Values estimated by a neural network for real and hypothetical materials (not calculations):

| formula | symmetry | case | functional | remark | formation energy at the VBM for charge state +2 [eV] |
|---|---|---|---|---|---|
| Cs₂MgZnP₂ | Ibam | C_P, in the growth regime where the defect forms most readily | ML-r2SCAN+rVV10 with HSE06 band edges | further charges may be stable | 2.59 |
| BaF₂ | Fm-3m | Cuᵢ, in the growth regime where the defect forms most readily | ML-r2SCAN with HSE06 band edges | further charges may be stable | -4.68 |
| BeHgGe₂P₄ | I-4 | Vac_P, in the growth regime where the defect forms most readily | ML-r2SCAN with HSE06 band edges | further charges may be stable | 1.71 |
| CaNiP₂O₇ | P-1 | Vac_Ca, in the growth regime where the defect forms most readily | ML-r2SCAN with HSE06 band edges | further charges may be stable | 3.10 |
| SnSiO4 | I41md | Si on Sn's site, in the growth that favours it most | ML-r2SCAN with HSE06 band edges | further charges may be stable | 0.73 |
| MgAu₂SnS₄ | P-4 | Vac_Mg, in the growth regime where the defect forms most readily | ML-r2SCAN with HSE06 band edges | further charges may be stable | 1.60 |
| Cd₃BeS₄ | P-43m | vanadium dopant on a cadmium site, in the growth regime where the defect forms most readily | ML-r2SCAN+rVV10 with HSE06 band edges | further charges may be stable | -0.96 |
| Li3LuO3 | P21/c | V on Li's site, in the growth that favours it most | ML-r2SCAN with HSE06 band edges | further charges may be stable | -4.59 |
| Bi₂Te₂O₅(TeO₃)₂ | P2₁/c | Ho_Te, in the growth regime where the defect forms most readily | ML-r2SCAN with HSE06 band edges | further charges may be stable | 0.38 |
| CaMgSi2O6 | C2/c | Mn on Mg's site, in the growth that favours it most | ML-r2SCAN with HSE06 band edges | further charges may be stable | -4.49 |
| Tl₄Sb₄TeS₇ | P1 | Vac_S, in the growth regime where the defect forms most readily | ML-r2SCAN with HSE06 band edges | further charges may be stable | -0.42 |
| Rb₂K₄CdP₂Te | P4/mmm | Vac_Te, in the growth regime where the defect forms most readily | ML-r2SCAN with HSE06 band edges | further charges may be stable | -0.35 |
| Gd₂NH₃ | I-42d | Gdᵢ, in the growth regime where the defect forms most readily | ML-r2SCAN with HSE06 band edges | further charges may be stable | 1.36 |
| MgCd₇Se₈ | F-43m | Vac_Cd, in the growth regime where the defect forms most readily | ML-r2SCAN with HSE06 band edges | further charges may be stable | 1.46 |
| SrCa₅S₆ | C2/m | Vac_Sr, in the growth regime where the defect forms most readily | ML-r2SCAN+rVV10 with HSE06 band edges | further charges may be stable | 1.96 |
| Ca₂MgAsP | Cmc2₁ | Vac_As, in the growth regime where the defect forms most readily | ML-r2SCAN+rVV10 with HSE06 band edges | further charges may be stable | -0.48 |